Estimated by a model fitted to DFT

| Crystal | Space group | Case | Functional | Result |
|---|---|---|---|---|
| cubic BN | - | Si_B-In_B complex | ML-predicted HSE06 | association energy (energy cost of separating the pair) for n-type limit, EF = Ec 0.77 eV |
| cadmium telluride CdTe | - | Cu_i-Mo_Cd complex | ML-estimated HSE06 | association energy (energy cost of separating the pair) for (Mo_Cd-Cu_i)^{+1} formed from Mo_Cd^{0} + Cu_i^{+1} 0.21 eV |
| alpha-Al2O3 | - | Ta_Al-Al_O complex | ML-HSE06 | association energy (energy cost of separating the pair) for neutral defects 3.46 eV |
| ferroelectric orthorhombic HfO2 | - | Cu_i-Ta_Hf complex | ML-estimated HSE06 | association energy (energy cost of separating the pair) for neutral defects 0.91 eV |
| alpha-quartz SiO2 | P3_221, No. 154 | Sr_Si-Ge_Si complex | surrogate HSE06 | association energy (energy cost of separating the pair) for (Ge_Si-Sr_Si)^{-1} formed from Ge_Si^{0} + Sr_Si^{-1} 0.22 eV |
| cubic Y2O3 | Ia-3 | Hf on Y's site next to Mo on Y's site | estimated HSE06 | association energy (energy cost of separating the pair) for (Hf_Y-Mo_Y)^{-1} formed from Hf_Y^{0} + Mo_Y^{-1} 0.64 eV |
| aluminum nitride AlN | - | K_i-B_Al complex | estimated HSE06 | association energy (energy cost of separating the pair) for n-type limit, EF = Ec 1.04 eV |
| β-Ga2O3 | C2/m, No. 12 | Ni_Ga-F_O complex | ML-predicted HSE06 | association energy (energy cost of separating the pair) for neutral defects 3.5 eV |